AlLa gate electrode on amorphous ZrO2; ML-r2SCAN (remark: a learned potential made the glass); unrelaxed work of separation: 3.11 J/m²
La2Y4Fe9Co3Si12 (space group P4/mmm); ML-r2SCAN; shear modulus: 72 GPa
AgAuSc2O4 (space group P-3m1), Ag migration by the vacancy mechanism, charge: 1, path: the easiest; ML-HSE06 on a learned potential's paths; migration barrier: 0.72 eV
Sc4YSn (space group P4/mcc); ML-r2SCAN; shear modulus: 33.3 GPa
cubic holmium dihydride, (110)-oriented surface; ML-r2SCAN; work function: 1.99 eV
Ba2ZnWO6 (barium zinc tungstate) (space group P-3m1); ML-HSE06; estimated band gap: 4.41 eV
ZnTe (110) contacted by Be5Au; ML-r2SCAN; interface energy: 1.08 J/m²
junction between GaSb and In0.4375Al0.5625P0.1875Sb0.8125 on In0.9375Ga0.0625As(001); ML-HSE06 + SOC (remark: this method failed a lab check); electron barrier from the first layer into the second: 0.27 eV
KLaPoSe (space group Pmm2); ML-r2SCAN+rVV10; hole mass: 0.69 m_e
NiSi2 (110)–SnO monolayer interface; ML-r2SCAN+rVV10 with HSE06 band edges (remark: this method failed a lab check); electron barrier: 1.51 eV
TiNbF7 (space group C2/m); ML-r2SCAN+U+rVV10; estimated band gap: 0.72 eV
Be4Mn2Se5S (space group P-4m2); ML-r2SCAN; bulk modulus: 71 GPa
Mg2GeO4 (space group Fd-3m), O vacancy; ML-HSE06 (remark: further charges may be stable); transition level above valence band (+1/0): 2.52 eV
amorphous Mo68Si16Al16 oxynitride with 17% N; ML-r2SCAN with HSE06's shift (remark: a learned potential made the glass; this method failed a lab check); estimated Tauc gap: 3.56 eV
Hf2IrNiSn2 (space group Ama2); ML-r2SCAN; shear modulus: 70 GPa
K2AlP2S7 (space group C2/m), (31-1)-oriented surface; ML-r2SCAN+rVV10; surface energy: 0.24 J/m²
Gd2RuS5 (space group P42/m); ML-r2SCAN; estimated band gap: 0.35 eV
Sr2RhPd4Ge3 (space group P-4m2); ML-r2SCAN; energy of formation: -0.62 eV per atom
Ni4PtCu (space group P4/mmm), (100)-oriented surface; ML-RPBE; adsorption energy of OH by RPBE: -0.15 eV
GdYCu2O2Te2 (space group P4mm); ML-r2SCAN; hole mass: 0.53 m_e
Yb2Zn9Ga2Cu6 (space group Cmc21), (310)-oriented surface; ML-r2SCAN; work function: 4.02 eV
junction between AlxGa1−xN (x = 0.0625) and In0.125Al0.8125Ga0.0625N on GaN(0001); ML-HSE06 + SOC (remark: this method failed a lab check); hole barrier from the first layer into the second: 0.35 eV
AlN (10-10) contacted by ScSb; ML-r2SCAN with HSE06 band edges (remark: this method failed a lab check); electron barrier: 2.37 eV
junction between InxGa1−xAs (x = 0.6875) and Si1−xGex (x = 0.71875) on Ge(001); ML-HSE06 + SOC (remark: this method failed a lab check); hole barrier from the first layer into the second: -0.11 eV